Rough figures, taken from calculations and perturbed at random

formula	symmetry	case	theory	remark	result
rhombohedral Al2 O3	R$\bar{3}$c	interstitial gold diffusion, corundum, -1 charge state	approximate HSE	In r2SCAN a form with the displaced host atom further from the guest, or the host further rearranged, lies up to 0.1 eV below the lowest compact form	migration barrier (in all three dimensions) 1.45 eV
4H-SiC	-	pair made of silicon on the carbon site and carbon on the silicon site	approximate HSE	-	binding energy (positive if they attract) (Fermi level at the valence band's top) 2.61 eV
monoclinic HfO$_{2}$	-	pair made of fluorine in an interstitial position and a sulfur atom occupying an oxygen lattice site	approximate HSE	S_O–F_i(+6) can rearrange into a lower defect; S_O–F_i(+6) may not be converged; S_O–F_i(+5) can rearrange into a lower defect; the host may rearrange around S_O–F_i(+5); S_O–F_i(+5) may not be converged; S_O–F_i can rearrange into a lower defect	transition level above valence band (+6/+5) 0.51 eV
wurtzite AlN	P63mc	Y on Al's site next to a vacancy of N	approximate HSE	-	transition level above valence band (+1/0) 3.84 eV